Task: estimate the ML-r2SCAN with HSE06 band edges result for the AlGaN2 (0001)/Mo3Ga interface (remark: this method failed a lab check).
Answer: ΦBn 1.54 eV